Estimated by a model fitted to DFT

zircon (ZrSiO₄), Ca_Si–Nᵢ complex; ML-predicted HSE06 hybrid DFT (remark: shallow levels aren't counted); trap level E_t − E_v (3−/4−): 5.69 eV
germanium, As_Ge–Mnᵢ complex; estimated HSE06 hybrid DFT (remark: shallow levels aren't counted); trap level E_t − E_v (+/0): 0.59 eV
aluminum nitride, Sn_Al–Ti_Al complex; estimated HSE06 hybrid DFT (remark: shallow levels aren't counted); trap level E_t − E_v (−/2−): 5.42 eV
3C-SiC in F-43m, interstitial Mn next to interstitial vanadium (V, which isn't a vacancy); estimated HSE06 hybrid DFT (remark: shallow levels aren't counted); trap level E_t − E_v (+/0): 1.81 eV